Machine-learning estimates, not calculations

At the ML-r²SCAN+rVV10 level, a Na (110) coating on Al-terminated Ti2AlN (0001) (remark: this method has passed no lab check, and failed one on pairs that react) shows a work of separation W_sep of 0.92 J/m^2.
At the ML-r²SCAN+rVV10 level, orthorhombic MoO3 (100) with an ε-GaSe (0001) overlayer shows a work of separation W_sep of 0.2 J/m^2.
At the ML-r²SCAN+rVV10 level, tetragonal ZrH2 (101) with a rhombohedral LiPb (11-20) overlayer shows a work of separation W_sep of 1.2 J/m^2.
According to ML-r²SCAN+rVV10, a Ni (001) coating on Ti-terminated Ti3SiC2 (0001) (remark: this method has passed no lab check, and failed one on pairs that react) has a work of separation W_sep of 5.32 J/m^2.
According to ML-r²SCAN+rVV10, cubic HfC (100) with a Chevrel-phase Mo3Te4 (10-11) overlayer has a work of separation W_sep of 0.74 J/m^2.
At the ML-r²SCAN+rVV10 level, hexagonal ScTe (10-13) with a cubic Ir (110) overlayer shows a work of separation W_sep of 3.93 J/m^2.
At the ML-r²SCAN+rVV10 level, cubic InP (110) with a cubic CsPbBr3 (110) overlayer shows a work of separation W_sep of 0.46 J/m^2.
At the ML-r²SCAN+rVV10 level, cubic Ge (111) with an orthorhombic Y3Ge4 (001) overlayer (remark: this method failed a lab check: work of separation) shows a work of separation W_sep of 1.77 J/m^2.
At the ML-r²SCAN+rVV10 level, cubic RuAl (100) with a monoclinic Nb2Se (001) overlayer shows a work of separation W_sep of 3.24 J/m^2.
According to ML-r²SCAN+rVV10, I4/mmm Bi2O2Se(112) on Pnma TaVO5(100) has a work of separation W_sep of 0.39 J/m^2.
At the ML-r²SCAN+rVV10 level, a Na (110) coating on CaMoO4 (112) (remark: this method failed a lab check: a work of adhesion's change between two substrates) shows a work of separation W_sep of 0.71 J/m^2.
At the ML-r²SCAN+rVV10 level, P6/mmm YSi2(10-10) on Fm-3m NaBr(100) (remark: this method failed a lab check: work of separation) shows a work of separation W_sep of 0.37 J/m^2.
According to ML-r²SCAN+rVV10, tetragonal Cu2HgGeS4 (001) with a cubic SrTl (110) overlayer (remark: this method failed a lab check: work of separation) has a work of separation W_sep of 1.16 J/m^2.
At the ML-r²SCAN+rVV10 level, cubic ZnS (110) with a monoclinic Sr2B2O5 (100) overlayer shows a work of separation W_sep of 0.71 J/m^2.
At the ML-r²SCAN+rVV10 level, cubic K2Se (110) with a hexagonal Nb2AlC (0001) overlayer (remark: this method failed a lab check: work of separation) shows a work of separation W_sep of 1.29 J/m^2.
According to ML-r²SCAN+rVV10, hexagonal Zn (0001) with a fcc Rh (100) overlayer has a work of separation W_sep of 4.05 J/m^2.
At the ML-r²SCAN+rVV10 level, cubic V3Ge (100) with a tetragonal NbTe4 (100) overlayer shows a work of separation W_sep of 2.35 J/m^2.
At the ML-r²SCAN+rVV10 level, Im-3m V(111) on P21/c Ba2Bi2O5(100) (remark: this method failed a lab check: work of separation) shows a work of separation W_sep of 2.37 J/m^2.
According to ML-r²SCAN+rVV10, C15 ScNi2 (110) with a cubic BaMoO3 (110) overlayer has a work of separation W_sep of 2.16 J/m^2.
At the ML-r²SCAN+rVV10 level, cubic Mo3Ge (100) with a cubic Ba3SnO (100) overlayer shows a work of separation W_sep of 2.04 J/m^2.
According to ML-r²SCAN+rVV10, fcc Ni (110) with a tetragonal InBi (001) overlayer has a work of separation W_sep of 2.35 J/m^2.
According to ML-r²SCAN+rVV10, hexagonal Ti5Si3 (10-10) with a hexagonal PdTe (0001) overlayer has a work of separation W_sep of 3.93 J/m^2.
According to ML-r²SCAN+rVV10, C2/m Ni3Sn4(20-1) on I4/mmm TiAl3(101) has a work of separation W_sep of 2.98 J/m^2.
According to ML-r²SCAN+rVV10, orthorhombic SrZrO3 (101) with a cubic KZnF3 (100) overlayer has a work of separation W_sep of 2.35 J/m^2.
According to ML-r²SCAN+rVV10, a Na (110) coating on NiGe (011) (remark: this method has passed no lab check, and failed one on pairs that react) has a work of separation W_sep of 1.47 J/m^2.
At the ML-r²SCAN+rVV10 level, sodalite-type Ca4Al6O13 (100) with a δ-NbN (100) overlayer (remark: this method failed a lab check: work of separation) shows a work of separation W_sep of 1.84 J/m^2.
According to ML-r²SCAN+rVV10, cubic YH2 (110) with a tetragonal Cr5B3 (001) overlayer has a work of separation W_sep of 2.39 J/m^2.
According to ML-r²SCAN+rVV10, orthorhombic Mg2SiO4 (100) with a monoclinic SrGa4O7 (100) overlayer has a work of separation W_sep of 1.52 J/m^2.
At the ML-r²SCAN+rVV10 level, trigonal Ti2O (01-11) with a trigonal SiTe2 (10-10) overlayer shows a work of separation W_sep of 2.01 J/m^2.
According to ML-r²SCAN+rVV10, CsCl-type HoHg (100) with a tetragonal Ir3Si (001) overlayer has a work of separation W_sep of 4.7 J/m^2.
At the ML-r²SCAN+rVV10 level, orthorhombic Nb2B3 (111) with a cubic HfRu (111) overlayer shows a work of separation W_sep of 4.22 J/m^2.
At the ML-r²SCAN+rVV10 level, Pbcn W2C(010) on P-3m1 Ti2O(01-11) shows a work of separation W_sep of 4.31 J/m^2.